Estimated by a model fitted to DFT

Within surrogate r²SCAN+rVV10, R-3 MgTiO3(0001) on I-42d SiO2(101) is found to have a work of separation of 1.23 J/m².
Within surrogate r²SCAN+rVV10, Rb2PtC2(10-10) with a FePt(001) overlayer (remark: this method failed a lab check: work of separation) is found to have a work of separation of 0.49 J/m².
Within surrogate r²SCAN+rVV10, K2Se(110) with an Ir2P(110) overlayer (remark: this method failed a lab check: work of separation) is found to have a work of separation of 1.03 J/m².
Pnma TiSi(001) on R-3m Sr2NI(10-14) was studied in surrogate r²SCAN+rVV10 (remark: this method failed a lab check: work of separation), where its work of separation equals 0.93 J/m².
Within surrogate r²SCAN+rVV10, CaF2(110) with a BaB2Se6(001) overlayer is found to have a work of separation of 0.41 J/m².
Within surrogate r²SCAN+rVV10, Ba2ZrO4(001) with a PtCoO2(0001) overlayer (remark: this method failed a lab check: work of separation) is found to have a work of separation of 1.7 J/m².
Ga(111) with a V3Sn(110) overlayer was studied in surrogate r²SCAN+rVV10, where its work of separation equals 4.6 J/m².
RbLaSe2(10-14) with a Co2AlSi2(11-20) overlayer was studied in surrogate r²SCAN+rVV10 (remark: this method failed a lab check: work of separation), where its work of separation equals 0.82 J/m².
P4/mmm TaRu(110) on Pmmn CuTe(001) was studied in surrogate r²SCAN+rVV10, where its work of separation equals 2.01 J/m².
Hf(10-11) with a BaMoO3(111) overlayer was studied in surrogate r²SCAN+rVV10, where its work of separation equals 2.94 J/m².
LiRhO2(10-14) with a TiCoSb(100) overlayer was studied in surrogate r²SCAN+rVV10, where its work of separation equals 2.48 J/m².
Within surrogate r²SCAN+rVV10, Fd-3m LaRh2(111) on P63mc GaN(10-10) (remark: this method failed a lab check: work of separation) is found to have a work of separation of 2.25 J/m².
Within surrogate r²SCAN+rVV10, R3m GeTe(11-20) on Immm Rb2PtS2(011) is found to have a work of separation of 0.35 J/m².
Within surrogate r²SCAN+rVV10, AlN(11-20) with an YNi2(110) overlayer (remark: this method failed a lab check: work of separation) is found to have a work of separation of 2.35 J/m².
Cs(100) with a NbP(001) overlayer was studied in surrogate r²SCAN+rVV10, where its work of separation equals 0.77 J/m².
BiOBr(001) with a CoGa(110) overlayer was studied in surrogate r²SCAN+rVV10 (remark: this method failed a lab check: work of separation), where its work of separation equals 0.29 J/m².